Estimates, from a fitted model

Lu₂Se₃ is characterized by a room-temperature ML-estimated ε_0 of 14.7.